Approximate values from a learned model for real and hypothetical materials (not first-principles results):

Crystal & Space group & System & Functional & Remark & Result \\
\hline
amorphous Nb44Si38Y13B5 oxynitride with 15% N & - & - & ML-r²SCAN+rVV10 & a learned potential made the glass & ρ 3.95 g cm⁻³ \\
InP(110) with a ZrRh3 overlayer & - & - & ML-r2SCAN & - & areal energy density of the interface -0.16 J/m² \\
amorphous S0.62P0.19Ge0.15Se0.04 & - & - & ML-r²SCAN+rVV10 & a learned potential made the glass & formation energy E_f -0.19 eV/atom \\
(102) Nb2 Ru4 Sc5 surface & I-42m, tetragonal & - & ML-r2SCAN & - & surface energy γ 1.88 J/m² \\
As1 O1 Ru1 Tb1 & P4/nmm, tetragonal & - & ML-r2SCAN & 4f levels left out & predicted energy gap 0.00 eV \\
LuAlO2F2 & C2/c & - & ML-r²SCANh & - & clamped-ion dielectric permittivity ε(∞) 2.88 \\
Ba6 F34 Zn11 & P-1, triclinic & - & ML-HSE06 & - & predicted energy gap 6.88 eV \\
(100) In3 Os1 surface & P4_2/mnm, tetragonal & - & ML-r2SCAN & - & valence band maximum below the vacuum level 4.39 eV \\
Ag8 In1 Mg2 & Imm2, orthorhombic & - & ML-r2SCAN & - & predicted energy gap 0.00 eV \\
alpha-Zn3V2O8 & - & Va_O× center, in the oxygen-rich limit & ML-r²SCAN+rVV10 & - & energy of formation 4.78 eV \\
body-centered cubic Mo & - & single silicon impurity atom & ML-r2SCAN & - & E_sol relative to the pure solute element -0.54 eV \\
Ba2 C2 F3 Ga1 O6 & Pbcn, orthorhombic & v_F center & ML-r²SCAN with HSE06 band edges & further charges may be stable & ε(+1/0) − Ev 5.14 eV \\
BaSe(100) [Fm-3m]/CdAs2O6(10-10) [P-31m] heterojunction, fit 3 & - & - & ML-r²SCAN+rVV10 with HSE06 band edges & - & VBO (BaSe − CdAs2O6) 3.39 eV \\
(10-10) Rh3 Ta4 surface & P6_3/m, hexagonal & - & ML-r²SCAN+rVV10 & - & workfunction 4.49 eV \\
Ir(100) [Fm-3m]/InP(111)B [F-43m] & - & - & ML-r²SCAN+rVV10 & this method failed a lab check & interfacial work of separation 4.00 J/m² \\
La4 N3 Pt1 & I4mm, tetragonal & - & ML-r2SCAN & - & bulk modulus B 106 GPa \\